LiNbO3-type magnesium metastannate, native oxygen interstitial (O(i)), defect formation energy minimized over growth conditions by ML-r2SCAN with HSE06 band edges (remark: further charges may be stable) => formation energy in the +1 charge state with the Fermi level at the valence band maximum 2.16 eV
NbRuSb [F-43m], Se on Sb's site, in the growth that favours it most by ML-r2SCAN with HSE06 band edges (remark: further charges may be stable) => formation energy in the +1 charge state with the Fermi level at the valence band maximum 0.28 eV
Li2InMnTe4 [I-4], tin at the indium position (SnIn), defect formation energy minimized over growth conditions by ML-r2SCAN with HSE06 band edges (remark: further charges may be stable) => formation energy in the +1 charge state with the Fermi level at the valence band maximum -0.33 eV
tin(IV) selenide [P-3m1], iodine at the selenium position (ISe), defect formation energy minimized over growth conditions by ML-r2SCAN+rVV10 with HSE06 band edges (remark: further charges may be stable) => formation energy in the +1 charge state with the Fermi level at the valence band maximum 0.08 eV
Ge4Se9 [Pca2_1], francium at the selenium position (FrSe), defect formation energy minimized over growth conditions by ML-r2SCAN+rVV10 with HSE06 band edges (remark: further charges may be stable) => formation energy in the +1 charge state with the Fermi level at the valence band maximum 1.16 eV
CaZrN2 [R-3m], nitrogen-site vacancy (VN), defect formation energy minimized over growth conditions by ML-r2SCAN with HSE06 band edges (remark: further charges may be stable) => formation energy in the +1 charge state with the Fermi level at the valence band maximum -0.99 eV
BaIn2Se4 [Fddd], arsenic at the selenium position (AsSe), defect formation energy minimized over growth conditions by ML-r2SCAN+rVV10 with HSE06 band edges (remark: further charges may be stable) => formation energy in the +1 charge state with the Fermi level at the valence band maximum 0.71 eV
BaAgP3O9 [P212121], F on O's site, in the growth that favours it most by ML-r2SCAN with HSE06 band edges (remark: further charges may be stable) => formation energy in the +1 charge state with the Fermi level at the valence band maximum -0.81 eV
half-Heusler TmPtSb, carbon at the antimony position (CSb), defect formation energy minimized over growth conditions by ML-r2SCAN with HSE06 band edges (remark: further charges may be stable) => formation energy in the +1 charge state with the Fermi level at the valence band maximum 5.60 eV
gallium(III) arsenide [F-43m], tin at the gallium position (SnGa), defect formation energy minimized over growth conditions by ML-r2SCAN+rVV10 with HSE06 band edges (remark: further charges may be stable) => formation energy in the +1 charge state with the Fermi level at the valence band maximum -0.32 eV
zinc(II) sulfide [P3_221], aluminum at the zinc position (AlZn), defect formation energy minimized over growth conditions by ML-r2SCAN+rVV10 with HSE06 band edges (remark: further charges may be stable) => formation energy in the +1 charge state with the Fermi level at the valence band maximum -1.72 eV
Cu2InGaTe2Se2 [C2], Si on Ga's site, in the growth that favours it most by ML-r2SCAN+rVV10 with HSE06 band edges (remark: further charges may be stable) => formation energy in the +1 charge state with the Fermi level at the valence band maximum 0.08 eV
tin(II) monofluorophosphate [P2_1/c], sulfur at the fluorine position (SF), defect formation energy minimized over growth conditions by ML-r2SCAN+rVV10 with HSE06 band edges (remark: further charges may be stable) => formation energy in the +1 charge state with the Fermi level at the valence band maximum 0.38 eV
Ca2Zr7O16 [R-3], zirconium-site vacancy (VZr), defect formation energy minimized over growth conditions by ML-r2SCAN with HSE06 band edges (remark: further charges may be stable) => formation energy in the +1 charge state with the Fermi level at the valence band maximum 4.56 eV
BaZn6Ge2O8 [Pbcm], Ba on Zn's site, in the growth that favours it most by ML-r2SCAN with HSE06 band edges (remark: further charges may be stable) => formation energy in the +1 charge state with the Fermi level at the valence band maximum 1.69 eV
barium magnesium fluoride [Cmc2_1], hydrogen in an interstitial position (H(i)), defect formation energy minimized over growth conditions by ML-r2SCAN with HSE06 band edges (remark: further charges may be stable) => formation energy in the +1 charge state with the Fermi level at the valence band maximum -3.55 eV
BaSnS3 [Pnma], aluminum at the tin position (AlSn), defect formation energy minimized over growth conditions by ML-r2SCAN+rVV10 with HSE06 band edges (remark: further charges may be stable) => formation energy in the +1 charge state with the Fermi level at the valence band maximum 0.83 eV
YSbSe3 [P2_1/m], hydrogen in an interstitial position (H(i)), defect formation energy minimized over growth conditions by ML-r2SCAN+rVV10 with HSE06 band edges (remark: further charges may be stable) => formation energy in the +1 charge state with the Fermi level at the valence band maximum 0.91 eV
Ba(AsF6)F [P-1], Sr on Ba's site, in the growth that favours it most by ML-r2SCAN with HSE06 band edges (remark: further charges may be stable) => formation energy in the +1 charge state with the Fermi level at the valence band maximum -0.73 eV
C-type lutetium pyrosilicate, zirconium at the lutetium position (ZrLu), defect formation energy minimized over growth conditions by ML-r2SCAN with HSE06 band edges (remark: further charges may be stable) => formation energy in the +1 charge state with the Fermi level at the valence band maximum -3.88 eV
CdAlSbSe [R3m], selenium-site vacancy (VSe), defect formation energy minimized over growth conditions by ML-r2SCAN+rVV10 with HSE06 band edges (remark: further charges may be stable) => formation energy in the +1 charge state with the Fermi level at the valence band maximum 1.75 eV
BiInTeS2 [P2_1/m], antimony at the tellurium position (SbTe), defect formation energy minimized over growth conditions by ML-r2SCAN+rVV10 with HSE06 band edges (remark: further charges may be stable) => formation energy in the +1 charge state with the Fermi level at the valence band maximum 0.33 eV
Cu2ZnGeSe2S2 [Pmn2_1], fluorine at the sulfur position (FS), defect formation energy minimized over growth conditions by ML-r2SCAN with HSE06 band edges (remark: further charges may be stable) => formation energy in the +1 charge state with the Fermi level at the valence band maximum 0.86 eV
BaGa(BO3)F2 [P6_3/m], silicon at the gallium position (SiGa), defect formation energy minimized over growth conditions by ML-r2SCAN with HSE06 band edges (remark: further charges may be stable) => formation energy in the +1 charge state with the Fermi level at the valence band maximum -3.83 eV